Y$_9$Bi$_2$Te$_8$ (R$\bar{3}$m)
functional: ML-r2SCAN+rVV10
optical reflectivity R at 450 nm: 27 %

CeAl$_2$Ge$_2$ (P$\bar{3}$m1)
functional: ML-DFT (r2SCAN)
optical reflectivity R at 450 nm: 47 %